Estimates for ideal, clean interfaces

orthorhombic KO (110) on tetragonal CdZnTe2 (001) [zincblende (100)] / ML-estimated r²SCAN+rVV10 / separation work: 0.65 J/m2
I4/mmm NbGa3(101) on Im-3m K(110) / ML-estimated r²SCAN+rVV10 / separation work: 1.1 J/m2
fcc Co (111) on NaTl-type LiGa (110) / ML-estimated r²SCAN+rVV10 / separation work: 2.91 J/m2
LiTaO3 (11−20)–Sb (0001) interface / ML-estimated r²SCAN+rVV10 (remark: this method failed a lab check: a work of adhesion's change between two substrates) / ideal work of separation (W_sep): 0.34 J/m2
Fm-3m Rb2PtCl6(110) on P21/m ZrS3(001) / ML-estimated r²SCAN+rVV10 / separation work: 0.17 J/m2
TiC (001)–CuZn (110) interface / ML-estimated r²SCAN+rVV10 (remark: this method has passed no lab check, and failed one on pairs that react) / ideal work of separation (W_sep): 2.26 J/m2
HfN (110)–Ba (110) interface / ML-estimated r²SCAN+rVV10 (remark: this method has passed no lab check, and failed one on pairs that react) / ideal work of separation (W_sep): 2.14 J/m2
tetragonal Ba2CaWO6 (110) on defect chalcopyrite ZnIn2Se4 (100) / ML-estimated r²SCAN+rVV10 / separation work: 0.37 J/m2